Surrogate-model predictions

3C-SiC, complex of an As_C substitution and an O_Si substitution / ML-HSE06 / stabilization energy of the pair in As_C(+1) + O_Si(+1) → As_C–O_Si(+2): 0.74 eV